* Ti2PdCu3 [C2/c]: ML-PBEsol + spin-orbit coupling bulk resistivity at room temperature 55 μΩ cm
* Hg2AsCl [Pmma]: ML-hybrid DFT (HSE06) predicted energy gap 0.9 eV
* interface of β-Al0.5In0.25Ga1.25O3 with β-(Al0.25Ga0.75)2O3 on β-In0.25Ga1.75O3(001): an ML model of a dielectric-dependent hybrid + spin-orbit coupling (remark: this method failed a lab check) conduction band lineup (second layer measured from the first layer) 0.1 eV
* palladium scandium oxide (PdScO2) [R-3m, No. 166], (01-15)-oriented surface: ML-DFT (r2SCAN) WF 4.3 eV